Compound	Space group	Functional	ρλ along the worst axis [×10⁻¹⁶ Ω m²]
intermetallic NiCuLa$_6$	No. 12	ML-r2SCAN meta-GGA	30.3
CrPSi$_5$Sr$_4$Zn$_4$	No. 59	ML-r2SCAN meta-GGA	412
intermetallic CaMg$_2$Ag	No. 63	ML-r2SCAN meta-GGA	18.1
BaCl$_{10}$FW$_{12}$	No. 148	ML-r2SCAN meta-GGA	395
gold titanium sulfide (AuTi$_4$S$_8$)	No. 160	ML-r2SCAN meta-GGA	117
AlO$_5$	No. 63	ML-r2SCAN meta-GGA	287
Ru3Si	I4/mmm	ML-r2SCAN meta-GGA	13.6
SrCa3Cd2	P6/mmm	ML-r2SCAN meta-GGA	25.7